Surrogate-model predictions

{"formula": "orthorhombic YF3", "case": "Re_int^0", "xc": "estimated HSE06", "kinetic barrier to long-range diffusion [eV]": 1.2}
{"formula": "monoclinic ZrO2", "case": "Au(i)^+1", "xc": "ML-estimated r2SCAN", "energy barrier for diffusion (excluding formation) [eV]": 2.09}